Surrogate-model predictions

| Formula | Method | Work of interfacial separation [J/m2] |
|---|---|---|
| Hf3Al3C5(0001)/WN(10-10) interface | ML-r²SCAN+rVV10 | 3.24 |